Estimated by a model fitted to DFT

1. PbTe(110) [Fm-3m] grown on RuSi(110) [P213]: ML-r2SCAN+rVV10 work per unit area to separate the interface into two free surfaces 1.53 J/m2
2. Cmcm ZrGe2(021) on Pm-3m YMg(110): ML-r2SCAN+rVV10 work per unit area to separate the interface into two free surfaces 2.74 J/m2
3. NiSi(011) [Pnma] grown on Cu(100) [Fm-3m]: ML-r2SCAN+rVV10 work per unit area to separate the interface into two free surfaces 3.11 J/m2
4. AgAlO2(10-10) [P63/mmc] grown on BaZnO2(01-12) [P3121]: ML-r2SCAN+rVV10 work per unit area to separate the interface into two free surfaces 1.03 J/m2